Estimates, from a fitted model

# ML-estimated optical refractive index; ML-estimated formation enthalpy [eV/atom]; ML-estimated Debye temperature [K]
BaGeSe3 = 2.50 -1.22 183
CaPt(AlO3)2 = 2.06 -2.64 550
Cu0.266Ca0.114Sr0.31Ba0.31F2 = 1.48 -3.57 332
Sr5HfSi9Ge3O31 = 1.67 -3.10 520
F6 Fe1 Rb2 Tl1 = 1.58 -2.63 223
KCa4Al3O9 = 1.70 -3.28 559
Pb0.1944Ba0.3946Cd0.292Sr0.119F2 = 1.58 -3.27 273
Ca0.9991Sr0.0309Cu0.84Mg0.115Fe0.015C2O6 = 1.73 -1.98 482
Ag2 O8 S2 Sr1 = 1.69 -1.68 282
Gd3Bi5O12 = 2.29 -2.23 282
K4TiO4 = 1.65 -2.33 303
cubic K2Mg1.7Co0.3Cr3O12 (#198) = 1.86 -2.10 375
ZnTa1.96I0.04O6 = 2.21 -2.79 432
monoclinic Ba1 O8 Pr2 Si2 (#15) = 1.85 -3.55 417
Ca0.405Sr0.336Ba0.2331Cr0.0259F2 (Fm-3m) = 1.43 -4.16 377
Cl3 H4 N2 = 1.66 -0.19 218
F6 K2 Mn1 Na1 = 1.43 -3.02 366
Eu3 Ga3 O13 Sb1 Y1 = 2.00 -2.88 445
Ag0.08Li0.32WO3 = 2.27 -2.15 360
cubic Nb1 O6 Sr2 Tb1 (#225) = 2.06 -3.39 443
Ca1 Hf1 O7 Si2 = 1.73 -3.45 547
Ba2 O12 Rb2 S3 = 1.58 -2.34 287
Al1 Be1 C3 Na1 S9 = 2.01 -0.50 261
Pb0.552Fe0.273Sr0.1662Cr0.0087F2 = 1.67 -2.72 264